Estimates, from a fitted model

For each compound: ML-estimated band gap energy [electronvolts]; ML-estimated heat of formation [eV/atom]; ML-estimated thermal conductivity [W m⁻¹ K⁻¹]
La₃Mo(ClSe₂)₃, 1.6 -1.82 0.8
CsSc₇Se₁₁, 1.3 -1.90 1.8
NaCo2O2, 1.6 -1.28 7.6
ZnCl0.05O0.95, 3.4 -1.79 15
Fe₂SiP₂O₁₀, 3.0 -2.36 4.5
Tb₅As₂Se₉Cl₃, 1.6 -1.59 0.9
CaFeGaO4, 2.5 -2.39 5.0
Rb₂TaAg₃Bi₆Se₁₄, 0.74 -0.50 0.40
Ta2Fe2Pt3Se8S2, 0.62 -0.60 2.4
CsAl₀.₆₄Mo₁.₃₆O₆, 3.9 -2.33 1.8
BaO3 (P-421m), 3.8 -1.63 1.7
Zn6WN6, 2.2 -0.28 5.4
LiSnPSe₄, 1.8 -0.51 0.8
Sn0.98Bi0.02O2, 3.8 -1.98 70
YHTeO₅, 4.0 -2.14 2.5
Y₀.₀₈In₃.₉₂Se₃, 0.69 -0.49 0.73